# Machine-learning estimates for real and hypothetical materials (not first-principles results)

| crystal | space group | method | F<sub>vib</sub>(298 K) [meV/atom] |
|---|---|---|---|
| triclinic Ca<sub>3</sub>Cd<sub>4</sub>Te<sub>4</sub>Pb<sub>9</sub>S<sub>12</sub> | P-1, no. 2 | ML-r²SCAN | -53 |
| triclinic sodium gadolinium chloride (NaGdCl<sub>4</sub>) | P-1, no. 2 | ML-r2SCAN+rVV10 | -32 |
| monoclinic Nd<sub>2</sub>MnBi<sub>2</sub>Te<sub>4</sub>S<sub>4</sub> | P2<sub>1</sub>/c, no. 14 | ML-r²SCAN | -47 |
| orthorhombic CuScGeSe<sub>3</sub> | Cmcm, no. 63 | ML-r2SCAN+rVV10 | -39 |
| monoclinic cadmium arsenide (CdAs<sub>2</sub>) | C2/c, no. 15 | ML-r²SCAN | -41 |
| monoclinic strontium neptunium nitride (Sr<sub>2</sub>NpN<sub>3</sub>) | C2/c, no. 15 | ML-r²SCAN | 8 |
| tetragonal magnesium dysprosium oxide (MgDy<sub>2</sub>O<sub>4</sub>) | P4<sub>1</sub>22, no. 91 | ML-r²SCAN | 32 |
| Ti6FeRhO | Fm-3m | ML-r²SCAN | 4 |
| tetragonal magnesium manganese sulfide (Mg<sub>4</sub>MnS<sub>5</sub>) | I-4, no. 82 | ML-r2SCAN+rVV10 | 6 |
| rhombohedral Al<sub>2</sub>(GeN<sub>2</sub>)<sub>3</sub> | R-3c, no. 167 | ML-r²SCAN | 73 |
| tetragonal hafnium zinc silicide (HfZn<sub>2</sub>Si<sub>2</sub>) | I4/mmm, no. 139 | ML-r²SCAN | -13 |
| monoclinic lithium silver fluoride (Li<sub>2</sub>AgF<sub>4</sub>) | P2<sub>1</sub>/c, no. 14 | ML-r²SCAN | 17 |